ML-HSE06 gives Li2Ti2Ge12AsS20 [P-1] an estimated Eg of 1.15 eV. ML-HSE06 predicts that Al4As2Se3 [P-3m1] has an estimated Eg of 1.60 eV. ML-HSE06 predicts that Ni3HfO5 [Pc] has an estimated Eg of 4.23 eV. ML-HSE06 predicts that GdBeIn3S7 [P4/mcc] has an estimated Eg of 2.31 eV. ML-HSE06 gives RbH2Se3 [P-1] an estimated Eg of 2.07 eV. ML-HSE06 predicts that ordered Ti0.125Hf0.875O2 [P-4] has an estimated Eg of 4.95 eV. ML-evGW0 predicts that K16AgAs8Au7S32 [P-1] has an estimated Eg of 3.35 eV. ML-HSE06 gives melilite-type Na2LiBe2F7 an estimated Eg of 9.63 eV. ML-HSE06 with spin-orbit coupling predicts that Ba2Lu(BO3)2Cl [P21/m] has an estimated Eg of 5.88 eV. ML-HSE06 predicts that LiSrBiMoO6 [P21] has an estimated Eg of 3.48 eV. ML-HSE06 predicts that Mg2ZnO3 [Pmmn] has an estimated Eg of 4.67 eV. ML-HSE06 gives Na2Ba3Zr(PO4)4 [P3] an estimated Eg of 5.89 eV.